Predictions of a model fitted to DFT for real and hypothetical materials (not calculations):

When Y2O3–HfO2–Al2O3 glass (70.5 mol% Y2O3, 21.4 mol% HfO2, 8 mol% Al2O3) is calculated with ML-r2SCAN+rVV10 (remark: a learned potential made the glass), the average bond length is 2.236 angstrom.
When Bi2O3–P2O5–HfO2 glass (57.7 mol% Bi2O3, 22.5 mol% P2O5, 19.8 mol% HfO2) is calculated with ML-r2SCAN+rVV10 (remark: a learned potential made the glass), the average bond length is 2.148 angstrom.
When SnO2–Ga2O3–In2O3–ZnO glass (79.3 mol% SnO2, 9.8 mol% Ga2O3, 5.2 mol% In2O3, 5.7 mol% ZnO) is calculated with ML-r2SCAN+rVV10 (remark: a learned potential made the glass), the average bond length is 2.050 angstrom.
We ran ML-r2SCAN+rVV10 on Ga2O3–Na2O–HfO2 glass (54.6 mol% Ga2O3, 30.6 mol% Na2O, 14.8 mol% HfO2) (remark: a learned potential made the glass) and found that its average bond length is 2.072 angstrom.
We ran ML-DFT (r2SCAN) on amorphous Fe46Zr35B19 (remark: a learned potential made the glass) and found that its average bond length is 2.707 angstrom.
When GeO2–Lu2O3–HfO2 glass (55.2 mol% GeO2, 14.9 mol% Lu2O3, 29.9 mol% HfO2) is calculated with ML-r2SCAN+rVV10 (remark: a learned potential made the glass), the average bond length is 2.028 angstrom.
We ran ML-r2SCAN+rVV10 on La0.4Al0.38Si0.12Zr0.1O0.61N0.66 glass (remark: a learned potential made the glass) and found that its average bond length is 2.217 angstrom.
When Zr16P11Se23S50 glass (at.%) is calculated with ML-r2SCAN+rVV10 (remark: a learned potential made the glass), the average bond length is 2.332 angstrom.
When amorphous Hf48La45Sc7 oxide is calculated with ML-r2SCAN+rVV10 (remark: a learned potential made the glass), the average bond length is 2.291 angstrom.
When glassy Al89Co4B7 (at.%) is calculated with ML-DFT (r2SCAN) (remark: a learned potential made the glass), the average bond length is 2.734 angstrom.
When Al-Zr-O-N glass (cation ratio Al:Zr = 84:16, N/(N+O) = 0.45) is calculated with ML-r2SCAN+rVV10 (remark: a learned potential made the glass), the average bond length is 1.910 angstrom.
When TiO2–Bi2O3–Nb2O5 glass (64.9 mol% TiO2, 18.2 mol% Bi2O3, 16.9 mol% Nb2O5) is calculated with ML-r2SCAN+rVV10 (remark: a learned potential made the glass), the average bond length is 2.066 angstrom.
When SiO2–TeO2 glass (75 mol% SiO2, 25 mol% TeO2) is calculated with ML-r2SCAN+rVV10 (remark: a learned potential made the glass), the average bond length is 1.702 angstrom.
When P30Te28Se42 glass (at.%) is calculated with ML-r2SCAN+rVV10 (remark: a learned potential made the glass), the average bond length is 2.432 angstrom.
When amorphous Ta55Si23Al22 oxide is calculated with ML-r2SCAN+rVV10 (remark: a learned potential made the glass), the average bond length is 1.847 angstrom.
When amorphous Ga5Te95 is calculated with ML-r2SCAN+rVV10 (remark: a learned potential made the glass), the average bond length is 2.821 angstrom.
We ran ML-r2SCAN+rVV10 on SiO2–B2O3–Al2O3–CaO glass (79.1 mol% SiO2, 11.6 mol% B2O3, 4.7 mol% Al2O3, 4.7 mol% CaO) (remark: a learned potential made the glass) and found that its average bond length is 1.638 angstrom.
When SiO2–ZrO2–B2O3 glass (70.8 mol% SiO2, 25 mol% ZrO2, 4.2 mol% B2O3) is calculated with ML-r2SCAN+rVV10 (remark: a learned potential made the glass), the average bond length is 1.736 angstrom.
We ran ML-r2SCAN+rVV10 on Al0.84Ge0.16O1.09N0.33 glass (remark: a learned potential made the glass) and found that its average bond length is 1.834 angstrom.
We ran ML-r2SCAN+rVV10 on Ge43Si19Se38 glass (at.%) (remark: a learned potential made the glass) and found that its average bond length is 2.421 angstrom.
When glassy Fe52Zr34Si14 (at.%) is calculated with ML-DFT (r2SCAN) (remark: a learned potential made the glass), the average bond length is 2.799 angstrom.
We ran ML-r2SCAN+rVV10 on CaO–La2O3–MgO glass (61 mol% CaO, 22 mol% La2O3, 17.1 mol% MgO) (remark: a learned potential made the glass) and found that its average bond length is 2.374 angstrom.
We ran ML-r2SCAN+rVV10 on Si0.76La0.18B0.06O1.56N0.21 glass (remark: a learned potential made the glass) and found that its average bond length is 1.875 angstrom.
We ran ML-r2SCAN+rVV10 on SiO2–Y2O3–Al2O3 glass (60.1 mol% SiO2, 24.5 mol% Y2O3, 15.4 mol% Al2O3) (remark: a learned potential made the glass) and found that its average bond length is 1.979 angstrom.
We ran ML-r2SCAN+rVV10 on ZnO–GeO2–WO3–Ga2O3 glass (58 mol% ZnO, 19.7 mol% GeO2, 18.7 mol% WO3, 3.6 mol% Ga2O3) (remark: a learned potential made the glass) and found that its average bond length is 1.910 angstrom.
We ran ML-r2SCAN+rVV10 on SnO2–ZnO–ZrO2–Ga2O3 glass (36 mol% SnO2, 31.7 mol% ZnO, 26.5 mol% ZrO2, 5.8 mol% Ga2O3) (remark: a learned potential made the glass) and found that its average bond length is 2.054 angstrom.
When ZnO–In2O3–SiO2 glass (69.5 mol% ZnO, 19.8 mol% In2O3, 10.8 mol% SiO2) is calculated with ML-r2SCAN+rVV10 (remark: a learned potential made the glass), the average bond length is 2.026 angstrom.
We ran ML-DFT (r2SCAN) on glassy Fe63Co18Hf9B10 (at.%) (remark: a learned potential made the glass) and found that its average bond length is 2.572 angstrom.
We ran ML-r2SCAN+rVV10 on SnO2–In2O3–MgO glass (70 mol% SnO2, 11.1 mol% In2O3, 18.9 mol% MgO) (remark: a learned potential made the glass) and found that its average bond length is 2.082 angstrom.
We ran ML-r2SCAN+rVV10 on SnO2–SiO2–ZnO glass (88 mol% SnO2, 8 mol% SiO2, 4 mol% ZnO) (remark: a learned potential made the glass) and found that its average bond length is 2.039 angstrom.
We ran ML-r2SCAN+rVV10 on Ta2O5–Na2O–Al2O3 glass (54 mol% Ta2O5, 29 mol% Na2O, 17 mol% Al2O3) (remark: a learned potential made the glass) and found that its average bond length is 2.076 angstrom.
We ran ML-r2SCAN+rVV10 on Si83C17 glass (ρ = 2.567 g/cm³) (remark: a learned potential made the glass) and found that its average bond length is 2.206 angstrom.